ML estimates for known or invented materials (not calculations):

At the ML-DFT-r2SCAN level, La2YTe in P4/nmm shows a volume of 33.6 Å³ per atom.
At the ML-DFT-r2SCAN level, LaRh2As in Cmcm shows an interband ε2 (0.5 eV) of 40.2.
According to ML-DFT-r2SCAN, Mn4NiIrSi2 in P-4m2 has a Poisson ratio of 0.312.
According to ML-DFT-r2SCAN, Ti3NbIr2 in P4mm has an interband ε2 (3 eV) of 19.2.
According to ML-DFT-r2SCAN, Na7Ca8Ni5Pd in Fmm2 has a permittivity at 633 nm (ε1) of -7.1.
According to ML-DFT-r2SCAN, Y2InPO7 in Imma has a minimum lattice thermal conductivity of 1.67 W/(m K).
According to ML-DFT-r2SCAN, Bi3Ga5O12 in Ia-3d has an isochoric specific heat at 298 K of 0.339 J/(g K).
According to ML-DFT-r2SCAN, Cs2(N3)I in P4/mbm has a r2SCAN gap without the coupling of 4.61 eV.
According to ML-r²SCAN+rVV10, AgAuS2 in P21/c has a vibrational free energy (1000 K) of -427 meV/atom.
At the ML-r²SCAN shifted to the HSE06 gap level, Ba2Sr3CaNi2Si4O16 in P3m1 shows a refractive index at 589 nm (across c) of 1.77.
According to ML-DFT-r2SCAN, MnBa2S4 in Imma has a predicted band gap with spin-orbit coupling of 0.01 eV.
At the ML-DFT-r2SCAN level, La5Rh2Pt2 in Cmce shows a states at the Fermi level of 0.601 per eV per atom.